According to ML-r2SCAN+rVV10, the Sn(101)–single-layer MoTe2 interface has a rigid work of separation of 0.4 J m-2.

According to ML-HSE06 hybrid DFT, In(TeO3)Cl (space group P2_1/c, #14) has a predicted VBM–CBM gap of 4.6 eV.